Surrogate-model predictions

A C interstitial paired with a K interstitial in anatase TiO2 was studied in ML-predicted HSE06, where its binding energy (positive if they attract) (Fermi level at the host's own trapped hole's level) equals -0.21 eV.
The Ti-on-Ga substitution directly beside one P atom in place of a host O atom in monoclinic Ga2O3 was studied in ML-estimated HSE06, where its pair binding energy for a Fermi level at mid-gap equals -0.36 eV.
Within ML-estimated HSE06, Li at a site normally held by Y next to an extra H atom between lattice sites in C-type Y2O3 is found to have a binding energy (positive if they attract) (Fermi level at the conduction band's bottom) of -0.5 eV.
The nearest-neighbour pair of Zr on the O sublattice and the Y_Hf substitutional defect in Hf0.5Zr0.5O2 in hafnia's polar orthorhombic form, with Hf and Zr in alternate (001) planes was studied in ML-HSE06, where its complex binding energy for total charge -3 equals -0.12 eV.
Within ML-HSE06, the nearest-neighbour configuration of one Na atom in place of a host Mo atom and an interstitial Cu atom in molybdenite (MoS2) (P63/mmc) is found to have a stabilization energy of the pair in Na_Mo(-2) + Cu_i(+1) → Na_Mo–Cu_i(-1) of 1.34 eV.
Within ML-predicted HSE06, a complex of a Fe atom occupying an Al site and a Cu_i interstitial in alpha-Al2O3 is found to have a E_B (neutral) of 4.57 eV.
A nearest-neighbor pair of an extra, interstitial O atom and Ca at a Zn site in InGaZnO4 (P2/m) (an ordered alloy) was studied in estimated HSE06, where its binding energy (positive if they attract) (Fermi level at the valence band's top) equals 0.49 eV.
Within estimated HSE06, the Ag_B substitutional defect and a vacancy left by a missing B atom on neighbouring sites in h-BN (P63/mmc) is found to have a binding energy (positive if they attract) (Ag_B(-1) + v_B(-1) → Ag_B–v_B(-2)) of 2.63 eV.
Ga on La's site next to Li on Al's site in rhombohedral LaAlO3 (R-3c) was studied in surrogate HSE06, where its reaction energy gain for Ga_La(-2) + Li_Al(-2) → Ga_La–Li_Al(-4) equals -0.39 eV.
Zn on B's site next to interstitial H in zinc-blende BAs was studied in ML-HSE06, where its neutral binding energy equals 1.8 eV.
Within ML-HSE06, the first-neighbour pair formed by C on the Sn sublattice and an extra Co atom between lattice sites in α-SnO (P4/nmm) is found to have an energy gain upon C_Sn(0) + Co_i(+2) → C_Sn–Co_i(+2) of 1.02 eV.
Within ML-estimated HSE06, arsenic in place of one oxygen atom next to a H_i interstitial in monoclinic ZrO2 is found to have a binding energy (positive if they attract) (As_O(-1) + H_i(+1) → As_O–H_i(0)) of 0.83 eV.
P on O's site next to interstitial vanadium (V, which isn't a vacancy) in rutile SnO2 (P42/mnm) was studied in ML-predicted HSE06 hybrid DFT, where its binding energy of the complex ((P<sub>O</sub>–vanadium<sub>i</sub>) (q = 0) formed from P<sub>O</sub> (q = -1) + vanadium<sub>i</sub> (q = +1), energy released on pairing) equals 1.37 eV.
Lu on Ga's site next to interstitial Fe in cubic GaAs was studied in ML-predicted HSE06, where its binding energy with the Fermi level at the valence band's top equals 0.16 eV.
A nearest-neighbor pair of an extra, interstitial C atom and substitutional Pd on the Si sublattice in silicon was studied in ML-HSE06, where its pair binding energy for a Fermi level at mid-gap equals 1.6 eV.
The Fe_Zn-Ti_Zn pair in zinc-blende ZnTe was studied in ML-HSE06, where its complex binding energy with E_F at the conduction band's bottom equals 0.12 eV.